LiRu6Ag4 (space group R-3m, No. 166), (10-11) face
functional: ML-r²SCAN
azimuthally averaged tensile surface stress: 1.25 N/m

PtTa6Sn6 (space group P6/mmm, No. 191), (0001) face
functional: ML-r²SCAN
azimuthally averaged tensile surface stress: 3.17 N/m

Nb5N4P4 (space group I4/m, No. 87), (001) face
functional: ML-r²SCAN
azimuthally averaged tensile surface stress: 2.75 N/m

Ni9O2(PO4)4(OH)2 (space group P-1, No. 2), (010) face
functional: ML-r²SCAN
azimuthally averaged tensile surface stress: 1.12 N/m

scandium aluminate (space group Cm, No. 8), (110) face
functional: ML-r²SCAN
azimuthally averaged tensile surface stress: 1.14 N/m

Ca2Zn2Ga (space group Immm, No. 71), (001) face
functional: ML-r²SCAN
azimuthally averaged tensile surface stress: 0.99 N/m

barium iodide (space group Pnma, No. 62), (100) face
functional: ML-r²SCAN
azimuthally averaged tensile surface stress: 0.36 N/m

Ba5Ag2 (space group Ibam, No. 72), (110) face
functional: ML-r²SCAN
azimuthally averaged tensile surface stress: 0.18 N/m

Cs2AgVO4 (space group Cmc21), (110) surface
functional: ML-r²SCAN
azimuthally averaged tensile surface stress: 0.22 N/m

YbSnAs3Pd6 (space group P4mm, No. 99), (110) face
functional: ML-r2SCAN+rVV10
azimuthally averaged tensile surface stress: 1.22 N/m

Sm2CrRu (space group P4/mmm), (001) surface
functional: ML-r²SCAN
azimuthally averaged tensile surface stress: 0.89 N/m

VCrP4 (space group Cm), (001) surface
functional: ML-r²SCAN
azimuthally averaged tensile surface stress: 2.02 N/m